Values estimated by a neural network for known or invented materials (not simulated directly)

amorphous C₄₀Fe₃₇B₁₈Mo₅ by ML-DFT-r2SCAN (remark: a learned potential made the glass) → formation energy per atom 0.35 eV atom⁻¹
amorphous La₈₅B₁₁H₄ (2.420 g/cc) by ML-r2SCAN+rVV10 (remark: a learned potential made the glass) → formation energy per atom 0.08 eV atom⁻¹
Ni₄₅B₂₈Zr₁₆Fe₁₁ glass by ML-DFT-r2SCAN (remark: a learned potential made the glass) → formation energy per atom -0.28 eV atom⁻¹
amorphous Y₂O₃-HfO₂ (molar ratio 34.2:65.8) by ML-r2SCAN+rVV10 (remark: a learned potential made the glass) → formation energy per atom -3.77 eV atom⁻¹
amorphous Ni₄₃Si₂₆B₂₁P₁₀ by ML-DFT-r2SCAN (remark: a learned potential made the glass) → formation energy per atom -0.14 eV atom⁻¹
amorphous Ta81Si19 oxide by ML-r2SCAN+rVV10 (remark: a learned potential made the glass) → formation energy per atom -3.01 eV atom⁻¹
amorphous Al₂O₃-doped TiO₂ (13 mol% Al₂O₃) by ML-r2SCAN+rVV10 (remark: a learned potential made the glass) → formation energy per atom -3.28 eV atom⁻¹
Fe₄₈Ta₃₀Co₂₂ glass by ML-DFT-r2SCAN (remark: a learned potential made the glass) → formation energy per atom 0.09 eV atom⁻¹
amorphous In₀.₅₂Ga₀.₃₄Sn₀.₁₄O₁.₅₇ by ML-r2SCAN+rVV10 (remark: a learned potential made the glass) → formation energy per atom -1.85 eV atom⁻¹
amorphous As8Ge6Se86 by ML-r2SCAN+rVV10 (remark: a learned potential made the glass) → formation energy per atom 0.02 eV atom⁻¹
amorphous B₈₃C₅Si₁₂ (2.234 g/cc) by ML-r2SCAN+rVV10 (remark: a learned potential made the glass) → formation energy per atom 0.29 eV atom⁻¹
amorphous CaO by ML-r2SCAN+rVV10 (remark: a learned potential made the glass) → formation energy per atom -2.93 eV atom⁻¹
amorphous Si₇₀B₂₆Te₄ by ML-DFT-r2SCAN (remark: a learned potential made the glass) → formation energy per atom 0.25 eV atom⁻¹
non-crystalline Si24.2P6.1Al3.7O59.4N6.6 by ML-r2SCAN+rVV10 (remark: a learned potential made the glass) → formation energy per atom -2.66 eV atom⁻¹
amorphous Bi₂O₃-SrO-Al₂O₃ (18.2 mol% SrO and 8.2 mol% Al₂O₃, balance Bi₂O₃) by ML-r2SCAN+rVV10 (remark: a learned potential made the glass) → formation energy per atom -1.59 eV atom⁻¹
amorphous Sb45La55 by ML-r2SCAN+rVV10 (remark: a learned potential made the glass) → formation energy per atom -1.02 eV atom⁻¹
amorphous N76Hf17Ba7 oxide by ML-r2SCAN+rVV10 (remark: a learned potential made the glass) → formation energy per atom -1.71 eV atom⁻¹
amorphous SiO₂-K₂O-SrO (molar ratio 62.5:25:12.5) by ML-r2SCAN+rVV10 (remark: a learned potential made the glass) → formation energy per atom -2.84 eV atom⁻¹
amorphous B67Al33 oxynitride with 14% N by ML-r2SCAN+rVV10 (remark: a learned potential made the glass) → formation energy per atom -2.46 eV atom⁻¹
amorphous Al₂O₃/P₂O₅-doped SiO₂ (6.7 mol% Al₂O₃ and 5 mol% P₂O₅) by ML-r2SCAN+rVV10 (remark: a learned potential made the glass) → formation energy per atom -2.92 eV atom⁻¹
amorphous BaO-Ta₂O₅-WO₃-TiO₂ (molar ratio 34.5:14.9:28.7:21.8) by ML-r2SCAN+rVV10 (remark: a learned potential made the glass) → formation energy per atom -2.98 eV atom⁻¹
amorphous C₃₈Si₆₂ (2.644 g/cc) by ML-r2SCAN+rVV10 (remark: a learned potential made the glass) → formation energy per atom 0.22 eV atom⁻¹
amorphous Se₆₃In₁₉Sb₁₈ by ML-r2SCAN+rVV10 (remark: a learned potential made the glass) → formation energy per atom -0.37 eV atom⁻¹
amorphous Co73P16B11 by ML-DFT-r2SCAN (remark: a learned potential made the glass) → formation energy per atom -0.09 eV atom⁻¹
Fe₆₄Ta₃₀Ti₆ glass by ML-DFT-r2SCAN (remark: a learned potential made the glass) → formation energy per atom 0.11 eV atom⁻¹
amorphous Ta67Al22Si11 oxide by ML-r2SCAN+rVV10 (remark: a learned potential made the glass) → formation energy per atom -3.04 eV atom⁻¹
amorphous Fe62P27Co4B7 by ML-DFT-r2SCAN (remark: a learned potential made the glass) → formation energy per atom -0.13 eV atom⁻¹
amorphous P₄₀Cu₃₁Ti₂₉ by ML-DFT-r2SCAN (remark: a learned potential made the glass) → formation energy per atom -0.54 eV atom⁻¹
amorphous S₈₂Ta₉Te₅Si₄ by ML-r2SCAN+rVV10 (remark: a learned potential made the glass) → formation energy per atom -0.22 eV atom⁻¹
amorphous Te₄₅Ge₃₃Ga₁₆S₆ by ML-r2SCAN+rVV10 (remark: a learned potential made the glass) → formation energy per atom -0.10 eV atom⁻¹
amorphous Si₀.₆₄Zr₀.₂₄La₀.₁₂O₀.₃₅N₁.₀₆ by ML-r2SCAN+rVV10 (remark: a learned potential made the glass) → formation energy per atom -1.77 eV atom⁻¹
Fe₈₂B₁₀Ta₅Hf₃ glass by ML-DFT-r2SCAN (remark: a learned potential made the glass) → formation energy per atom 0.08 eV atom⁻¹